Estimated by a model fitted to DFT

formula; system; functional; result
zinc-blende CdTe; F atom at an interstitial site, q = +1; estimated r2SCAN; long-range migration barrier 0.72 eV
4H-SiC; vacancy-assisted Cd on C sites (with V_C) [0]; surrogate r2SCAN; diffusion barrier 4.98 eV
α-Al2O3; vacancy-mediated Re_Al (V_Al partner) with charge +1; ML-predicted HSE06; kinetic barrier to long-range diffusion 3.08 eV
GaSb; Nb_Ga bound to a nearest-neighbour Ga vacancy [-2], zinc-blende; surrogate r2SCAN; migration energy 1.76 eV